{"compound": "AgCdAlTe3", "space_group": "I-42d, #122", "method": "an ML model of an optimally tuned hybrid with spin-orbit coupling", "predicted band gap E_g [eV]": 1.93}
{"compound": "Bi2TeS2", "space_group": "R-3m, #166", "method": "ML-DD-r2SCANH with spin-orbit coupling", "predicted band gap E_g [eV]": 1.00}
{"compound": "Ba4Sr5MgSn3O16", "space_group": "Cm, #8", "method": "ML-hybrid DFT (HSE06)", "predicted band gap E_g [eV]": 4.54}
{"compound": "La2AgF8", "space_group": "C2/m, #12", "method": "ML-hybrid DFT (HSE06)", "predicted band gap E_g [eV]": 2.97}